NaZr2N3 (space group Immm), neutral N vacancy, N-rich; ML-DFT-r2SCAN; E$_{form}$ 3.26 eV
P$_{14}$S$_{5}$ (space group #62), $\mathrm{V_{S}}^{0}$, in the sulfur-rich limit; ML-DFT-r2SCAN; E$_{form}$ 1.18 eV
RbLi4Sr3Bi3Te3 (space group #146), neutral Te vacancy, Te-rich chemical potentials; ML-r2SCAN+rVV10; E$_{form}$ 4.19 eV
KBa$_{7}$Bi$_{3}$S$_{3}$ (potassium barium bismuth sulfide) (space group #146), $\mathrm{V_{S}}^{0}$, in the sulfur-rich limit; ML-r2SCAN+rVV10; E$_{form}$ 5.16 eV
Mg$_{2}$GeS$_{4}$ (space group #62), $\mathrm{V_{S}}^{0}$, in the sulfur-rich limit; ML-DFT-r2SCAN; E$_{form}$ 1.95 eV
intermetallic Cu$_{4}$Au (space group #12), $\mathrm{V_{Cu}}^{0}$, in the copper-rich limit; ML-DFT-r2SCAN; E$_{form}$ 0.72 eV
ScSiO$_{4}$ (space group #12), $\mathrm{V_{O}}^{0}$, in the oxygen-rich limit; ML-DFT-r2SCAN; E$_{form}$ 0.79 eV
MgZn3O4 (space group P63mc), neutral O vacancy, O-rich; ML-DFT-r2SCAN; E$_{form}$ 4.51 eV
intermetallic NbNiPt$_{2}$ (space group #139), $\mathrm{V_{Pt}}^{0}$, in the platinum-rich limit; ML-DFT-r2SCAN; E$_{form}$ 2.42 eV
LaPdGa (space group Pnma), neutral La vacancy, La-rich; ML-DFT-r2SCAN; E$_{form}$ 2.95 eV
intermetallic Ca$_{2}$Mo$_{3}$Cu$_{3}$ (space group #187), $\mathrm{V_{Mo}}^{0}$, in the molybdenum-rich limit; ML-DFT-r2SCAN; E$_{form}$ 1.73 eV
Dy2SnTe (space group Cmcm), neutral Te vacancy, Te-rich; ML-r2SCAN+rVV10; E$_{form}$ 4.35 eV
TaVB$_{4}$ (tantalum vanadium boride) (space group #71), $\mathrm{v_{Ta}}^{0}$, in the tantalum-rich limit; ML-DFT-r2SCAN; E$_{form}$ 1.31 eV
LiCr5Si8O24 (space group C2), neutral Li vacancy, Li-rich; ML-DFT-r2SCAN; E$_{form}$ 4.33 eV
CdAlSbTe (space group #160), $\mathrm{V_{Te}}^{0}$, in the tellurium-rich limit; ML-r2SCAN+rVV10; E$_{form}$ 2.54 eV
LiSr2BiSe (space group P21/m), neutral Se vacancy, Se-rich; ML-DFT-r2SCAN; E$_{form}$ 4.99 eV